We used a machine-learned model to estimate what the named method would give for every value below; these are not calculations or measurements. Some random noise has been added.

[ML-estimated r²SCAN] The relaxed work of adhesion for the Au(111)-on-SrO-terminated SrTiO₃(001) interface carrying 1.2e15 atoms/cm² of Al (remark: not checked against measurements) is 1.0 J m⁻².
Here the binding energy Eb (neutral defects, positive if bound) for Ni on Mg's site next to interstitial N in MgO (Fm-3m) is given by ML-estimated HSE as about 4.4 eV.
For reference, the ML-estimated HSE binding energy (positive if they attract) (between neutral defects) for the Cr-Au pair (Cr_i–Au_i) in rhombohedral LAO (R-3c, no. 167) is 2.8 eV.
The table lists the ML-estimated HSE binding energy (positive if they attract) (between neutral defects) for a pair made of a Co interstitial and a vacancy on the Se sublattice (Co_i–V_Se) in 2H-tungsten(IV) selenide as 1.87 eV.
For Pd(111) on rutile-type TiO₂(101) with O at an areal density of 9.0 nm^-2 where the two meet (remark: not checked against measurements), the ML-estimated r²SCAN relaxed work of adhesion is 0.2 J m⁻².
According to ML-estimated HSE, the association energy for neutral pair from neutral constituents (positive if bound) for a defect pair of a Cu interstitial defect and a vanadium interstitial defect in zinc-blende Si₀.₅Ge₀.₅ (F4̄3m, #216, atomically ordered alloy) equals 1.0 eV.
What does ML-estimated r²SCAN give for the interface segregation energy (lowest-energy interface site minus semiconductor bulk site) of the S interstitial at the boundary between Si(100) and a film of Hf₅Ga₃ (remark: an idealized interface)? -2.88 eV.
In this work, the association energy for neutral pair from neutral constituents (positive = bound) for the complex formed by a tungsten dopant on a silicon site and a strontium dopant on a germanium site (WSi–SrGe) in zinc blende SiGe (modeled as an ordered alloy) at the ML-estimated HSE level is 2.75 eV.
In ML-estimated HSE, the binding energy E_b (neutral pair from neutral constituents, positive means attraction) associated with a defect pair of chromium in an interstitial position and vanadium in an interstitial position in tetragonal strontium titanate is 2.7 eV.
For an extra Sc atom between lattice sites where a-Lu₂O₃ meets Ge(100) (remark: an idealized interface; a learned potential made the glass), the segregation energy (energy change on moving the dopant from inside the semiconductor to its most stable interface site) expected from ML-estimated r²SCAN is -4.05 eV.
Checked the ML-estimated HSE trap binding energy (last interstitial only, all species neutral, positive if trapped) for a single vanadium interstitial trapped by a complex of one vacancy and four Te on adjoining lattice sites in diamond cubic Si (Fd-3m) and got 0.34 eV.
Within the ML-estimated HSE approximation, the total binding energy for a vacant site bordered by two As and one Se in substitutional positions in diamond-cubic Ge (remark: all defects neutral) takes the value 5.2 eV.
For the binding energy (positive if they attract) (between neutral defects) of Pd on Ge's site next to interstitial Nb in zinc-blende SiGe (F-43m, an ordered alloy), ML-estimated HSE yields about 2.26 eV.
ML-estimated r²SCAN relaxed work of separation for TiN(001) in contact with B-terminated MgB₂(0001) across an interface containing a sheet density of 1.0e15 S atoms per cm² (remark: not checked against measurements): about 0.73 J m⁻².
